Estimates, from a fitted model

ML-estimated atomic volume [Å³]:
Tb3Si2Ni6 = 15.53
Pna21 CoH3CAsO4 = 11.32
Na3TeHO4 = 14.01
Si2Fe4C11O11 = 15.54
Er4SiBr6 = 29.5
Cs2KZr6MnN6 = 18.40
CaMg2Ga2N4 = 12.36
orthorhombic GdP3Ru5 (Cmcm) = 14.63